# ML estimates for known or invented materials

Au2NiCu4Fe3Zr4 (P4/mbm, No. 127) / ML-r²SCAN / 12 component of the elastic stiffness tensor in Voigt notation: 112 GPa
interface of InGaAs (In content 81.25%) with Al0.5625Ga0.4375As0.4375Sb0.5625, pseudomorphic on GaP(110) / ML-HSE06 + SOC / estimated Eg(In0.8125Ga0.1875As): 0.319 eV